Approximate values from a learned model (not simulated directly).

With ML-DFT (r2SCAN), we obtain for the (10-10) surface of YSc3C3 (space group P63/mmc) an ionization potential of 3.11 eV. With ML-DFT (r2SCAN), we obtain for the (101) surface of La₃InS₆ (space group #18) an ionization potential of 5.44 eV. With ML-r2SCAN+rVV10, we obtain for the (110) surface of CsKMgH₈N₄ (space group #2) an ionization potential of 3.54 eV. Calculations on the (001) surface of Ra₄SrO₅ (space group #87) with ML-DFT (r2SCAN) yield an ionization potential of 3.00 eV. Calculations on the (100) surface of silica (SiO₂) (space group #141) with ML-DFT (r2SCAN) yield an ionization potential of 8.15 eV. Calculations on the (150) surface of LaMgTiN₃ (space group #63) with ML-DFT (r2SCAN) yield an ionization potential of 3.61 eV. With ML-r2SCAN+rVV10, we obtain for the (11-1) surface of HfWSe4Br2 (space group C2) an ionization potential of 5.93 eV. Calculations on the (110) surface of BaTaS₂N (space group #26) with ML-r2SCAN+rVV10 yield an ionization potential of 5.62 eV. With ML-DFT (r2SCAN), we obtain for the (100) surface of K₂SnMo₃O₁₂ (space group #5) an ionization potential of 6.94 eV. With ML-DFT (r2SCAN), we obtain for the (110) surface of Cu₃CaRu₂O₉ (space group #4) an ionization potential of 5.57 eV. Calculations on the (010) surface of YTiO₃F (space group #12) with ML-DFT (r2SCAN) yield an ionization potential of 6.64 eV. With ML-DFT (r2SCAN), we obtain for the (001) surface of AlTa3N6 (space group P21/c) an ionization potential of 5.87 eV. Calculations on the (100) surface of boron phosphide (BP) (space group #136) with ML-DFT (r2SCAN) yield an ionization potential of 5.39 eV. Calculations on the (331) surface of magnesium oxide (MgO) with ML-DFT (r2SCAN) yield an ionization potential of 5.22 eV. With ML-DFT (r2SCAN), we obtain for the (1̄12) surface of AlTaWO₇ (space group #2) an ionization potential of 7.71 eV. With ML-DFT (r2SCAN), we obtain for the (100) surface of BaCd2(PO4)2 (space group Pmm2) an ionization potential of 6.59 eV.